Estimates, from a fitted model

# ML-estimated band gap [eV]; ML-estimated bulk modulus [GPa]; ML-estimated room-temperature thermal conductivity [W/m·K]
lanthanum manganese gallium oxide LaMn0.25Ga0.75O3 is 2.5 167 3.17
Ga3LuSe8Te is 1.8 31.8 0.81
Zn1.4In3Ag3Hg0.6S8 is 1.9 54 0.81
Gd4Ti(SO)4 (space group No. 12) is 1.0 96 1.58
BiTe0.1S0.9 is 0.40 43.5 0.57
lanthanum cerium arsenide La0.9Ce0.1As is 0.36 79 1.70
magnesium lead chloride MgPbCl6 is 3.0 18.8 0.78
KFe2Se2.97S0.03 is 0.68 19.2 2.16
ScNO4 is 4.4 75 4.56
Cs0.7Rb0.3Tb2Ag3Te5 is 1.2 33.2 0.493
Te3TlBi3 is 0.12 33.0 0.59
La1.8Pr0.2O3 is 5.2 118 2.13
LiBaAsO4 is 5.5 63 2.46
In2Sb3Se7I is 1.4 28.9 0.62
S0.01Mo0.99O3 is 3.0 49.3 5.9
K3S11Ti2 is 1.8 22.2 1.30
B3S4Sm is 2.1 60 4.52
Sb2Pr0.6Nd0.4O4Cl is 2.4 69 1.53
Sr3CsSb0.15Ru0.85O6 is 1.2 84 1.47
CeOPS2 is 2.0 54 1.46
sodium plumbite is 2.6 37.1 2.10
Ba1.7Sr0.3MnPd1.86Se2O2 is 0.9 68 1.34
dysprosium thallium sulfide DyTlS2 is 2.0 48.9 1.30
H16P2TeC6I2 is 2.8 9.4 1.65
K4Yb4Al2Sb4S21 is 1.6 32.8 1.04
strontium lithium selenide SrLi2Se2 is 3.7 40.7 3.98
indium silver tin selenide InAgSnSe4 is 1.2 29.5 0.86
Al0.74B0.26N is 6.0 226 18.4
Rb3Bi2H8.73Cl0.27 is 2.3 12.9 1.07
Ge0.13Pb0.9Se0.87S0.1 is 0.34 45.2 0.66
strontium copper rhodium nitride Sr3CuRhN6 is 0.9 93 2.76
magnesium neodymium nickel oxide MgNd4NiO8 is 3.2 146 1.88